Rough figures, taken from calculations and perturbed at random

monoclinic hafnium oxide [P2_1/c], pair made of fluorine on the oxygen site and silicon on the hafnium site
functional: approximate HSE06
E_bind (isolated defects minus complex) for F_{O}^• + Si_{Hf}′ → (F_{O}-Si_{Hf})^×: 0.74 eV